Estimated by a model fitted to DFT

Q: What does estimated HSE06 give for the Fe–Co complex (Fe$_{Al}$–Co$_{i}$) in alpha-Al$_{2}$O$_{3}$ (remark: shallow levels aren't counted)?
A: The transition level above valence band (0/-1) is 6.63 eV.

Task: estimate the ML-HSE06 result for the Mn–Sr complex (Mn$_{Hf}$–Sr$_{Hf}$) in monoclinic HfO$_{2}$ (remark: shallow levels aren't counted).
Answer: transition level above valence band (+1/0) 0.79 eV

Q: What does estimated HSE06 give for the Ca–F complex (Ca$_{La}$–F$_{i}$) in hexagonal La$_{2}$O$_{3}$ (remark: shallow levels aren't counted)?
A: The transition level above valence band (-1/-2) is 1.2 eV.

Q: What does estimated HSE06 give for the B–W complex (B$_{Hf}$–W$_{Zr}$) in ZrHfO$_{4}$ in Pc (ordered arrangement of the alloy atoms) (remark: shallow levels aren't counted)?
A: The transition level above valence band (-2/-3) is 5.04 eV.

Task: estimate the ML-HSE06 result for the C–Sc complex (C$_{Sn}$–Sc$_{Sn}$) in tetragonal rutile SnO$_{2}$.
Answer: binding energy (positive if they attract) (C_Sn(0) + Sc_Sn(-1) → C_Sn–Sc_Sn(-1)) 0.52 eV

Q: What does surrogate r2SCAN give for S migration by the interstitial mechanism in GeO2 in P42/mnm (rutile, charge -2)?
A: The migration barrier is 0.67 eV.

Task: estimate the ML-r2SCAN result for migration of the Bi interstitial in diamond-cubic Ge in Fd-3m (3+ charge state).
Answer: migration barrier 1.5 eV

Task: estimate the estimated HSE06 result for migration of the As interstitial in diamond-cubic Si in Fd-3m (3+ charge state).
Answer: migration barrier 1.41 eV

Task: estimate the surrogate HSE06 result for the N–P complex (N$_{O}$–P$_{Sr}$) in antiferrodistortive TiSrO$_{3}$.
Answer: binding energy (positive if they attract) (N_O(+3) + P_Sr(+3) → N_O–P_Sr(+6)) 0.95 eV

Task: estimate the ML-HSE06 result for the B–Ba complex (B$_{Si}$–Ba$_{Si}$) in α-quartz SiO$_{2}$ (remark: shallow levels aren't counted).
Answer: transition level above valence band (+2/+1) 0.17 eV

Q: What does ML-predicted HSE06 give for Ti on W's site next to Ti on W's site in 2H-WSe2 in P63/mmc (remark: shallow levels aren't counted)?
A: The transition level above valence band (-1/-2) is 0.54 eV.

Task: estimate the ML-HSE06 result for the Co–Mn complex (Co$_{i}$–Mn$_{i}$) in zinc-blende BAs.
Answer: binding energy (positive if they attract) (Fermi level at mid-gap) 0.13 eV

Q: What does ML-HSE06 give for a vacancy of O next to interstitial Li in β-Ga2O3 in C2/m?
A: The binding energy (positive if they attract) (Fermi level at the conduction band's bottom) is 0.17 eV.

Q: What does ML-HSE06 give for the C–Cu complex (C$_{i}$–Cu$_{i}$) in cubic diamond (C)?
A: The binding energy (positive if they attract) (C_i(0) + Cu_i(0) → C_i–Cu_i(0)) is 3.78 eV.

Task: estimate the ML-HSE06 result for the S–Y complex (S$_{O}$–Y$_{In}$) in bixbyite In$_{2}$O$_{3}$ in Ia-3.
Answer: binding energy (positive if they attract) (S_O(0) + Y_In(0) → S_O–Y_In(0)) -0.21 eV

Q: What does ML-estimated HSE06 give for the Be–Li complex (Be$_{i}$–Li$_{i}$) in wurtzite GaN in P6$_{3}$mc?
A: The binding energy (positive if they attract) (Fermi level at mid-gap) is -0.76 eV.

Q: What does ML-estimated r2SCAN give for W migration by the interstitial mechanism in ZrO2 in P42/nmc (tetragonal, charge +6)?
A: The migration barrier is 3.2 eV.

Q: What does ML-estimated HSE06 give for migration of the Mn interstitial in orthorhombic Si$_{2}$N$_{2}$O in Cmc2$_{1}$ (1+ charge state)?
A: The migration barrier is 0.33 eV.

Task: estimate the ML-predicted r2SCAN result for migration of the As interstitial in rock-salt MgO in Fm-3m (5+ charge state).
Answer: migration barrier 3.05 eV

Q: What does ML-estimated HSE06 give for the Fe–N complex (Fe$_{i}$–N$_{i}$) in wurtzite AlN in P6$_{3}$mc?
A: The binding energy (positive if they attract) (Fe_i(+1) + N_i(-1) → Fe_i–N_i(0)) is 1.77 eV.

Q: What does surrogate HSE06 give for Se migration by the vacancy mechanism in Y2O3 in Ia-3 (bixbyite, on O's site, paired with a vacancy of O, charge -2)?
A: The migration barrier is 3.32 eV.

Task: estimate the ML-r2SCAN result for migration of the Cu interstitial in bulk 2H-WS$_{2}$ in P6$_{3}$/mmc (2+ charge state).
Answer: migration barrier 0.61 eV

Q: What does surrogate HSE06 give for the N–Na complex (N$_{C}$–Na$_{i}$) in 4H-SiC (remark: shallow levels aren't counted)?
A: The transition level below conduction band (+2/0) is 0.48 eV.

Task: estimate the ML-r2SCAN result for V$_{Ti}$-mediated P$_{Ti}$ diffusion in rock-salt TiC in Fm-3m.
Answer: migration barrier 4.89 eV